# Values estimated by a neural network for known or invented materials (not calculations)

Calculations on rhombohedral bismuth copper oxide (BiCuO₃) in R3 (at 300 K) with ML-r2SCAN+U yield an anharmonic phonon line width in % of frequency (heat-capacity-weighted average) of 3.27.